# Values estimated by a neural network for materials that may not exist (not calculations)

Calculations on a (001) slab of ordered Hg0.5Cd0.5Te in #1 (from the bulk band edges) with ML-r²SCAN+rVV10 yield a valence band maximum below the vacuum level of 5.19 eV.
With ML-HSE06, we obtain for a (10-2) slab of Ca4HfSnO8 in #7 (from the bulk band edges) a valence band maximum below the vacuum level of 5.76 eV.
Calculations on a (114) slab of Na18Hf7MgGe2Se7S20 in #82 (from the bulk band edges) with ML-r2SCAN yield a valence band maximum below the vacuum level of 4.52 eV.
With ML-HSE06, we obtain for a (100) slab of Si2(CN2)N2 in #41 (from the bulk band edges) a valence band maximum below the vacuum level of 7.72 eV.
With ML-HSE06, we obtain for a (001) slab of hafnium pyroarsenate (HfAs2O7) in #14 (from the bulk band edges) a valence band maximum below the vacuum level of 9.72 eV.
Calculations on the (0001) surface of MnGeSe3 in R-3 (from the bulk band edges) with ML-HSE06 yield a valence band maximum below the vacuum level of 5.89 eV.
With ML-r2SCAN, we obtain for a (111) slab of Rb2KZn2F7 in #139 (from the bulk band edges) a valence band maximum below the vacuum level of 6.03 eV.
Calculations on the (121) surface of BaZnCl4 in Pnna (from the bulk band edges) with ML-r²SCAN+rVV10 yield a valence band maximum below the vacuum level of 7.90 eV.